Neural-network predictions for known or invented materials (not first-principles results)

Calculations on the neutral Co vacancy (V_{Co}) in Ti3Co2Ge3 (Cmcm, #63) (Co-rich regime) with ML-r2SCAN meta-GGA yield a formation energy of 0.86 eV.
With ML-r²SCAN+rVV10, we obtain for the neutral vanadium vacancy (Vac_{V}) in SnV4S8 (F-43m, #216) (V-rich regime) a formation energy of 3.77 eV.
Calculations on a neutral Zn vacancy in Zr4PtZn2 (P6222) (Zn-rich) with ML-r2SCAN meta-GGA yield a formation energy of 2.07 eV.
Calculations on a neutral Ti vacancy in CaTiBi4Se6 (P4/mmm) (Ti-rich) with ML-r2SCAN meta-GGA yield a formation energy of 1.08 eV.